# Learned estimates of DFT results (not calculations)

Task: estimate the ML-DFT-r2SCAN result for Sr2CaCrN4 in Pmmn, orthorhombic.
Answer: electron mass parallel to the c-axis 2.1 m_e

Q: What does ML-r²SCAN+U give for BaSrCoO4 in R-3, rhombohedral?
A: The electron mass parallel to the c-axis is 20 m_e.